Output of a DFT surrogate for materials that may not exist

* amorphous Sb-Te-P-As (26 at.% Te, 11 at.% P and 5 at.% As, balance Sb): ML-r2SCAN+rVV10 (remark: a learned potential made the glass) ρ 5.83 g/cm^3
* amorphous Ta60Cu32Ba8 oxide: ML-r2SCAN+rVV10 (remark: a learned potential made the glass) ρ 7.22 g/cm^3
* amorphous Se-In-Ge (13 at.% In and 12 at.% Ge, balance Se): ML-r2SCAN+rVV10 (remark: a learned potential made the glass) ρ 4.64 g/cm^3
* amorphous gallium tin hafnium oxide (Ga$_{0.72}$Sn$_{0.23}$Hf$_{0.05}$O$_{1.64}$): ML-r2SCAN+rVV10 (remark: a learned potential made the glass) ρ 5.93 g/cm^3
* amorphous Se-Ge-Al (32 at.% Ge and 8 at.% Al, balance Se): ML-r2SCAN+rVV10 (remark: a learned potential made the glass) ρ 4.34 g/cm^3
* amorphous ZrHfScON (19.5 at.% Zr, 15.6 at.% Hf, 3.9 at.% Sc, 31.1 at.% O and 29.9 at.% N): ML-r2SCAN+rVV10 (remark: a learned potential made the glass) ρ 7.24 g/cm^3
* amorphous La-doped Al$_{2}$O$_{3}$ (3 cation % La): ML-r2SCAN+rVV10 (remark: a learned potential made the glass) ρ 3.31 g/cm^3
* amorphous silicon aluminum calcium oxide (Si$_{0.63}$Al$_{0.27}$Ca$_{0.1}$O$_{1.765}$): ML-r2SCAN+rVV10 (remark: a learned potential made the glass) ρ 2.48 g/cm^3
* amorphous IGZO (In:Zn:Ga = 47:43:10): ML-r2SCAN+rVV10 (remark: a learned potential made the glass) ρ 6.27 g/cm^3
* amorphous Te-As-Se-Sb (24 at.% As, 14 at.% Se and 9 at.% Sb, balance Te): ML-r2SCAN+rVV10 (remark: a learned potential made the glass) ρ 5.41 g/cm^3
* amorphous Sn81Si11Al8 oxide: ML-r2SCAN+rVV10 (remark: a learned potential made the glass) ρ 5.92 g/cm^3
* amorphous Fe-Ta-Ni (29 at.% Ta and 14 at.% Ni, balance Fe): ML-r2SCAN (remark: a learned potential made the glass) ρ 11.50 g/cm^3
* amorphous Si84Ir16 oxynitride with 66% N: ML-r2SCAN+rVV10 (remark: a learned potential made the glass) ρ 3.90 g/cm^3
* amorphous Ca71Zr18Zn11: ML-r2SCAN (remark: a learned potential made the glass) ρ 2.32 g/cm^3
* amorphous In-Se-Sn (17 at.% Se and 6 at.% Sn, balance In): ML-r2SCAN+rVV10 (remark: a learned potential made the glass) ρ 6.31 g/cm^3
* amorphous Y58P26W16: ML-r2SCAN (remark: a learned potential made the glass) ρ 6.07 g/cm^3